Calculated results with some random noise added

[approximate HSE] Y3Al5O12 (Ia-3d), Co migration by the interstitial mechanism, garnet, charge +3, unpaired electrons: 4: migration barrier for 3D diffusion = 0.85 eV